Formula & Functional & Remark & Conduction-band edge of AlAs$_{0.375}$P$_{0.625}$ above that of In$_{0.3125}$Ga$_{0.6875}$As$_{0.75}$Sb$_{0.25}$ [eV] \\
\hline
junction between In$_{0.3125}$Ga$_{0.6875}$As$_{0.75}$Sb$_{0.25}$ and AlAs$_{1-x}$P$_{x}$ (x = 0.625), (001) orientation, at the in-plane lattice constant of GaAs & ML-HSE06+SOC & this method failed a lab check & 0.01 \\